ZrOs2/ZnO(10-10) interface / ML-r²SCAN with HSE06 band edges (remark: this method failed a lab check) / electron injection barrier: -0.24 eV
Ti4P3 on ZnO(0001) / ML-r²SCAN with HSE06 band edges (remark: this method failed a lab check) / electron injection barrier: -0.80 eV
CoIn2/Si(100) interface / ML-r²SCAN with HSE06 band edges (remark: this method failed a lab check) / electron injection barrier: 0.56 eV
ZrIr2/Cd2SeTe(001) interface / ML-r²SCAN with HSE06 band edges (remark: this method failed a lab check) / electron injection barrier: 0.03 eV
OsB2/O-terminated diamond(111) interface / ML-r²SCAN with HSE06 band edges (remark: this method failed a lab check) / electron injection barrier: 3.24 eV
Y2Au on InP(001) / ML-r²SCAN with HSE06 band edges (remark: this method failed a lab check) / electron injection barrier: 0.00 eV
YB12/InAlAs2(001) interface / ML-r²SCAN with HSE06 band edges (remark: this method failed a lab check) / electron injection barrier: 0.42 eV
Pd2As/6H-SiC(0001) interface / ML-r²SCAN with HSE06 band edges (remark: this method failed a lab check) / electron injection barrier: 1.23 eV
Cu2Sb/O-terminated diamond(111) interface / ML-r²SCAN with HSE06 band edges (remark: this method failed a lab check) / electron injection barrier: 4.10 eV
TiSb2/3C-SiC(100) interface / ML-r²SCAN with HSE06 band edges (remark: this method failed a lab check) / electron injection barrier: 0.29 eV
PdSn on Ge(110) / ML-r²SCAN with HSE06 band edges (remark: this method failed a lab check) / electron injection barrier: 0.63 eV
Ti2In5/InAs(110) interface / ML-r²SCAN with HSE06 band edges (remark: this method failed a lab check) / electron injection barrier: -0.41 eV